Surrogate-model predictions

Compound, Space group, Case, Method, Remark, Result
antiferrodistortive strontium titanium trioxide, -, Fe–Sr complex (FeTi–SrO), estimated HSE06, shallow levels aren't counted, (0/-1) acceptor level below the conduction band 0.58 eV
m-hafnium(IV) oxide, -, Si–vacancy complex (SiO–VO), ML-estimated HSE06, shallow levels aren't counted, (-1/-2) double acceptor level below the conduction band 0.75 eV
MgO (magnesium monoxide), -, S–Co complex (S_O–Co_i), ML-predicted HSE06, shallow levels aren't counted, (+3/+2) triple donor level below the conduction band 5.32 eV
α-quartz silicon(IV) oxide, -, B–Hf complex (BSi–HfSi), ML-estimated HSE06, shallow levels aren't counted, (0/-1) acceptor level below the conduction band 5.68 eV
3C-carborundum, -, Re–Be complex (Re_Si–Be_i), surrogate HSE06, shallow levels aren't counted, donor ionization energy (+1/0) 0.24 eV
β-Ga2O3, C2/m, Cd on Ga's site next to In on Ga's site, surrogate HSE06, shallow levels aren't counted, donor ionization energy (+1/0) 3.62 eV
Ge (germanium), -, Cl–Li complex (Cl_Ge–Li_i), surrogate HSE06, shallow levels aren't counted, donor ionization energy (+1/0) 0.36 eV
HfZrO4, Pc, "N on O's site next to Y on Zr's site, an ordered alloy", ML-predicted HSE06, shallow levels aren't counted, (0/-2) transition level below the conduction band 3.41 eV
GaN (gallium mononitride), -, Ge–Mn complex (Ge_Ga–Mn_i), estimated HSE06, shallow levels aren't counted, donor ionization energy (+1/0) 0.08 eV
InGaZnO4, P2/m, "Al on Ga's site next to interstitial Cr, an ordered alloy", estimated HSE06, shallow levels aren't counted, (+4/+3) transition level below the conduction band 2.89 eV
ZnO (zinc monoxide), -, C–P complex (CZn–PO), ML-HSE06, shallow levels aren't counted, (+4/+3) transition level below the conduction band 2.25 eV
β-trisilicon tetranitride, -, As–Ti complex (AsN–TiSi), estimated HSE06, shallow levels aren't counted, (-1/-2) double acceptor level below the conduction band 0.78 eV
Si (elemental silicon), -, P–H complex (P_Si–H_i), ML-predicted HSE06, shallow levels aren't counted, (+2/0) transition level below the conduction band 1.06 eV
CaF2, Fm-3m, Mg on Ca's site next to interstitial Cu, surrogate HSE06, shallow levels aren't counted, (+2/+1) double donor level below the conduction band 6.1 eV
rutile titanium(IV) oxide, -, Si–F complex (Si_O–F_i), ML-estimated HSE06, shallow levels aren't counted, (+3/+1) transition level below the conduction band 0.83 eV
hexagonal boron nitride, -, Al–O complex (Al_B–O_i), ML-HSE06, shallow levels aren't counted, (0/-2) transition level below the conduction band 2.43 eV
GaAs (gallium monoarsenide), -, Ca–W complex (CaGa–WGa), estimated HSE06, shallow levels aren't counted, (+2/+1) double donor level below the conduction band 0.92 eV
GaP (gallium monophosphide), -, S–W complex (SP–WGa), surrogate HSE06, shallow levels aren't counted, donor ionization energy (+1/0) 0.88 eV